Values estimated by a neural network for known or invented materials:

formula & space group & functional & resistivity times mean free path along worst axis [×10⁻¹⁶ Ω m²] \\
\hline
Zr3Sc6Sn2Pd4Au15 & P2/m & ML-r²SCAN & 37 \\
Zr$_{14}$Ta$_{3}$CoSi$_{28}$Pd$_{21}$ & I4mm & ML-r²SCAN & 80 \\
Sc$_{2}$PtAuO & P4/mmm & ML-r²SCAN & 19 \\
Ca$_{2}$Ir$_{4}$BaGe$_{3}$ & P-4m2 & ML-r²SCAN & 55 \\
CaCoPuSe$_{3}$ & Cmcm & ML-r²SCAN & 434 \\
Ti4AuC2 & Cmcm & ML-r²SCAN & 38 \\
MnIrNi & Pnma & ML-r²SCAN & 23 \\
HoNiIr$_{2}$ & P-31m & ML-r²SCAN & 21 \\
Mg2Pt3Au3 & Pmmm & ML-r²SCAN & 18 \\
Sr$_{6}$Pd$_{2}$Ag & P-31m & ML-r²SCAN & 41 \\
CaAu2GaAl & P4/nmm & ML-r²SCAN & 35 \\
Ca4Mg36Zn9Ag3 & I4/mmm & ML-r²SCAN & 26 \\
Er$_{2}$In$_{3}$Ge$_{4}$ & Cmce & ML-r²SCAN & 56 \\
CoPd$_{3}$P$_{2}$ & Ibam & ML-r²SCAN & 21 \\
LaPd$_{5}$Ga$_{7}$ & Imm2 & ML-r²SCAN & 31 \\
Sc$_{2}$RuGa$_{3}$ & R-3m & ML-r²SCAN & 14 \\